Estimates, from a fitted model

# ML-estimated energy of formation [eV per atom]; ML-estimated thermal conductivity λ [W/(m K)]
NiBr4, -0.41 1.62
Sc2InF9, -3.8 5.2
Tl0.752Cu0.188Mo3Se3, -0.47 1.13
Ni0.88Sb0.12, -0.12 32.6
Y3Fe7Pt2, -0.39 6.7
BaGa, -0.44 4.11
MgTeO4, -1.9 18.1
BaSO3, -2.5 2.42
ErZn3, -0.40 26.7
MnHo3O8, -3.1 2.49
BaMg2Cl6, -2.5 1.10
MgSiF6, -3.7 6.6
PrAl8Mn4, -0.33 10.4
TlO, -0.78 1.95
Yb5Si3, -0.71 1.83
CaSnSeO6, -1.9 5.7